# Learned estimates of DFT results for materials that may not exist (not calculations)

Calculations on a neutral S vacancy in Ni2HgGeS4 (P-3c1) (S-rich) with ML-r2SCAN+rVV10 yield a formation energy of 2.0 eV.

With ML-r²SCAN, we obtain for a neutral Ca vacancy in Ca3Pb2Te4 (R-3m) (Ca-rich) a formation energy of 3.9 eV.

Calculations on a neutral iron-site vacancy (V_Fe) in cubic Fe2Al3Si (Fd-3m) (at the Fe-rich extreme) with ML-r²SCAN yield a formation energy of 1.1 eV.

Calculations on a neutral O vacancy in MgBi4Al6O16 (C2/m) (O-rich) with ML-r²SCAN yield a formation energy of 4.7 eV.

Calculations on a neutral aluminum-site vacancy (V_Al) in orthorhombic Sc3MnAl4Pt4Rh4 (Pnma) (at the Al-rich extreme) with ML-r²SCAN yield a formation energy of 3.1 eV.

Calculations on a neutral carbon-site vacancy (V_C) in rhombohedral TiSbC2 (R-3m) (at the C-rich extreme) with ML-r²SCAN yield a formation energy of -0.3 eV.

Calculations on a neutral germanium-site vacancy (V_Ge) in tetragonal ScTiGe (P4/nmm) (at the Ge-rich extreme) with ML-r²SCAN yield a formation energy of 3.8 eV.

Calculations on a neutral aluminum-site vacancy (v_Al) in orthorhombic V4AlSnC2 (Pmmn) (at the Al-rich extreme) with ML-r²SCAN yield a formation energy of 2.2 eV.